Throughout this document, values are a machine-learned model's estimates of what the named functional would produce, not calculations or measurements. Some random noise has been added.

We consider bulk 2H-WS2 with the Pd-on-W substitution sitting right next to one H atom in place of a host S atom, for which the ML-predicted HSE06 neutral-pair binding energy (positive when the pair is more stable than its separate neutral parts) is 1.9 eV.
If you need the work of adhesion (energy per area to part the interface into relaxed surfaces, leaving the impurity where the energy is lower) for an overlayer of Cr(110) on antifluorite-type Na2O(111) with S at a coverage of 0.81 ML at the buried interface (remark: not checked against measurements), ML-predicted r2SCAN gives about 0.5 J/m2.
The pair dissociation energy (energy needed to split the neutral pair into isolated neutral defects) that ML-predicted HSE06 assigns to Ti at an interstitial site and the Co interstitial in adjacent positions in the zinc-blende GaAs lattice is 1.7 eV.
Entry for Mo(110) in contact with La2O3(0001) (A-type sesquioxide structure) across an interface containing a sheet density of 5.6e14 C atoms per cm² (remark: not checked against measurements): ML-predicted r2SCAN relaxed film-substrate work of separation = 1.07 J/m².
In ML-predicted r2SCAN, the segregation energy (final minus initial energy as the dopant leaves the semiconductor interior for the best interface site) associated with one Bi atom in place of a host Si atom at the buried interface of amorphous Y0.9Hf0.1O1.55-covered SiGe3(001) (remark: an idealized interface; a learned potential made the glass) is -0.5 eV.
ML-predicted r2SCAN+rVV10 predicts the work of separation (relaxed separated slabs minus the joined interface, per unit area, with the impurity on its preferred side) for the Ba(110)/B-ended aluminium diboride-type VB2(0001) junction incorporating 9.0 atoms/nm² of N (remark: this method has passed no lab check, and failed one on pairs that react) to be about 2.3 J/m².
ML-predicted HSE06 defect-pair binding energy (all species neutral, positive for attraction) for the Na interstitial and a single Zr interstitial side by side in SiGe, ordered as zinc blende (the real alloy is random): 1.0 eV.
